Crystal & Symmetry & Case & Theory & Remark & Result \\
\hline
TiSrGe$_{2}$O$_{7}$ & C2 & point defect $\mathrm{F_{O}}$ & ML-HSE06 hybrid DFT & further charges may be stable & ε(1+/0) − E$_{v}$ 3.8 eV \\
ThGaScCsTe$_{2}$ & P3m1 & - & ML-r2SCAN meta-GGA & - & Drude plasma energy ħΩ_p 1.5 eV \\
BL TaCoTe$_{3}$ & - & - & ML-r2SCAN+rVV10 & this method failed a lab check & W$_{sep}$ 0.34 J/m2 \\
Na2ZnSnO4 & P2/m & - & an ML model of a calculation of effective masses (r2SCAN on HSE06's structure, without spin-orbit coupling) & - & direction-averaged hole mass 2.6 m₀ \\